Machine-learning estimates for real and hypothetical materials.

Crystal & Space group & System & Theory & Remark & Result \\
\hline
C15 MgCu₂(100)/tetragonal AlGaAs₂(001) [zincblende (100)] Schottky contact & - & - & ML-r2SCAN+rVV10 with HSE06 band edges & this method failed a lab check & Schottky barrier Φ_n 0.94 eV \\
TaO(SO₄) & P2₁/c & - & ML-r2SCAN & - & compression modulus 70 GPa \\
Na2S & Fm-3m & at 300 K & ML-r2SCAN+rVV10 & - & κ_lat without phonon-isotope scattering 7.0 W m-1 K-1 \\
C12H16SrBr2O10 & P-1 & - & ML-r2SCAN+rVV10 & - & effective hole mass 8.4 m₀ \\
amorphous Al₂O₃–crystalline Mo₃VC₄ interface, with 4.5 O/nm² at the interface & - & - & ML-r2SCAN & a learned potential made the glass & ideal work of separation with unrelaxed surfaces 2.15 J/m^2 \\
Fe₅Se₄(102̄) & P2₁/c & - & ML-RPBE & - & E_ads(N) from RPBE 1.18 eV \\
AcMoSe₃ & P1̄ & - & ML-r2SCAN+U & - & effective hole mass 1.40 m₀ \\
amorphous SiO₂/HfO₂ gate stack with 75% Ca–25% Li oxide dipole layer & - & - & ML-r2SCAN & a learned potential made the glass; this method failed a lab check; the HfO2 is largely crystalline & change in threshold voltage -0.874 V \\